# Output of a DFT surrogate for known or invented materials (not simulated directly)

Crystal & Method & Remark & per-atom formation energy [eV atom⁻¹] \\
\hline
glassy W–Mo–B (40 at.% W, 13 at.% Mo and 47 at.% B) & ML-r²SCAN & a learned potential made the glass & -0.01 \\
glassy tantalum lanthanum oxide (La/(Ta+La) = 0.23) & ML-r2SCAN+rVV10 & a learned potential made the glass & -3.22 \\
amorphous Bi71Nb23Al6 oxide & ML-r2SCAN+rVV10 & a learned potential made the glass & -1.89 \\
amorphous Mo84Zr16 oxide & ML-r2SCAN+rVV10 & a learned potential made the glass & -2.45 \\
amorphous Te65W35 oxide & ML-r2SCAN+rVV10 & a learned potential made the glass & -1.55 \\
glassy Si-Y-B-O-N (cation ratio Si:Y:B = 61:23:16, N/(N+O) = 0.1) & ML-r2SCAN+rVV10 & a learned potential made the glass & -2.90 \\
melt-quenched amorphous AlZr (atomic ratio Al:Zr = 75:25) & ML-r²SCAN & a learned potential made the glass & -0.21 \\
glassy Sc–As–Se (20 at.% Sc, 25 at.% As and 55 at.% Se) & ML-r2SCAN+rVV10 & a learned potential made the glass & -0.67 \\
glassy boron aluminum oxide (Al/(B+Al) = 0.28) & ML-r2SCAN+rVV10 & a learned potential made the glass & -2.70 \\
amorphous Ni44W16Fe40 & ML-r²SCAN & a learned potential made the glass & 0.16 \\
glassy SiBiHfO$_{x}$ (Si:Bi:Hf = 53:26:21) & ML-r2SCAN+rVV10 & a learned potential made the glass & -2.76 \\
melt-quenched amorphous Co–Fe–Zr (67 at.% Co, 21 at.% Fe and 12 at.% Zr) & ML-r²SCAN & a learned potential made the glass & 0.00 \\
glassy BSiO$_{x}$ (B:Si = 56:44) & ML-r2SCAN+rVV10 & a learned potential made the glass & -2.73 \\
glassy SiBAlO$_{x}$ (Si:B:Al = 55:38:7) & ML-r2SCAN+rVV10 & a learned potential made the glass & -2.83 \\
amorphous Zn51Ge33W16 oxide & ML-r2SCAN+rVV10 & a learned potential made the glass & -1.81 \\
glassy SiPbBO$_{x}$ (Si:Pb:B = 56:29:15) & ML-r2SCAN+rVV10 & a learned potential made the glass & -2.53 \\
glassy ZrLaNbO$_{x}$ (Zr:La:Nb = 37:34:29) & ML-r2SCAN+rVV10 & a learned potential made the glass & -3.49 \\
amorphous Zr24Nb30Ta36Al10 & ML-r²SCAN & a learned potential made the glass & 0.10 \\
amorphous In53Sn26Si21 oxide & ML-r2SCAN+rVV10 & a learned potential made the glass & -2.03 \\
glassy SnInAlO$_{x}$ (Sn:In:Al = 43:35:22) & ML-r2SCAN+rVV10 & a learned potential made the glass & -2.06 \\
glassy LaMgYO$_{x}$ (La:Mg:Y = 60:29:11) & ML-r2SCAN+rVV10 & a learned potential made the glass & -3.44 \\
glassy Si:H (57 at.% H, ρ = 1.882 g/cm³) & ML-r2SCAN+rVV10 & a learned potential made the glass & 0.15 \\
glassy TeTiGeMgO$_{x}$ (Te:Ti:Ge:Mg = 71:20:5:4) & ML-r2SCAN+rVV10 & a learned potential made the glass & -1.60 \\
amorphous Ge62H38 at 2.102 g/cm³ & ML-r2SCAN+rVV10 & a learned potential made the glass & 0.25 \\
amorphous Hf43Pb26Sb21Te10 oxide & ML-r2SCAN+rVV10 & a learned potential made the glass & -2.47 \\
glassy Zr-La-Ti-O-N (cation ratio Zr:La:Ti = 43:33:24, N/(N+O) = 0.14) & ML-r2SCAN+rVV10 & a learned potential made the glass & -3.36 \\
amorphous As42In24Ag34 & ML-r2SCAN+rVV10 & a learned potential made the glass & 0.03 \\
glassy hafnium potassium oxide (K/(Hf+K) = 0.08) & ML-r2SCAN+rVV10 & a learned potential made the glass & -3.68 \\
glassy As–Te–Se (15 at.% As, 44 at.% Te and 41 at.% Se) & ML-r2SCAN+rVV10 & a learned potential made the glass & 0.08 \\
glassy SiYPBaO$_{x}$ (Si:Y:P:Ba = 49:23:18:10) & ML-r2SCAN+rVV10 & a learned potential made the glass & -3.14 \\
amorphous Ta$_{0.5}$In$_{0.33}$La$_{0.17}$O$_{x}$ & ML-r2SCAN+rVV10 & a learned potential made the glass & -2.87 \\
glassy SiBSrO$_{x}$ (Si:B:Sr = 42:34:24) & ML-r2SCAN+rVV10 & a learned potential made the glass & -2.94 \\